Surrogate-model predictions

Task: estimate the estimated r2SCAN+rVV10 result for the Cr(100)/InGaO₃(112̄0) interface (remark: this method failed a lab check: work of separation).
Answer: work of separation per unit area 2.4 J/m^2